Approximate values from a learned model for known or invented materials:

Q: What does ML-r2SCAN+rVV10 with HSE06 band edges give for Al(111) on a B₂O₃(011̄1) substrate?
A: The electron barrier is 2.7 eV.

Q: What does ML-r2SCAN+rVV10 with HSE06 band edges give for Ag(001) on a β-gallia-structured Ga₂O₃(100) substrate?
A: The electron barrier is 0.3 eV.

Q: What does ML-r2SCAN+rVV10 with HSE06 band edges give for Au(001) on a BaF₂(111) substrate?
A: The electron barrier is 4.4 eV.

Task: estimate the ML-r2SCAN+rVV10 with HSE06 band edges result for Al(001) on a Cu₂O(111) substrate.
Answer: electron barrier 0.8 eV

Task: estimate the ML-r2SCAN+rVV10 with HSE06 band edges result for CuPd(110) on a zinc blende-structured SiC(110) substrate.
Answer: electron barrier 0.8 eV

Task: estimate the ML-r2SCAN+rVV10 with HSE06 band edges result for Ru(0001) on a Si₂N₂O(010) substrate.
Answer: electron barrier 4.3 eV

Q: What does ML-r2SCAN+rVV10 with HSE06 band edges give for Fe(110) on a BaO-terminated BaSnO₃(001) substrate?
A: The electron barrier is -0.6 eV.

Task: estimate the ML-r2SCAN+rVV10 with HSE06 band edges result for RuAl(110) on a LiF(110) substrate.
Answer: electron barrier 5.7 eV

Q: What does ML-r2SCAN+rVV10 with HSE06 band edges give for Mo(110) on a Bi₂O₃(010) substrate?
A: The electron barrier is 1.0 eV.

Task: estimate the ML-r2SCAN+rVV10 with HSE06 band edges result for In(101) on a MgWO₄(010) substrate.
Answer: electron barrier 0.7 eV

Task: estimate the ML-r2SCAN+rVV10 with HSE06 band edges result for Mo(110) on Si2N2O(110) (sinoite structure).
Answer: electron barrier 3.8 eV

Q: What does ML-r2SCAN+rVV10 with HSE06 band edges give for Fe(110) on an YAlO₃(100) substrate?
A: The electron barrier is 3.0 eV.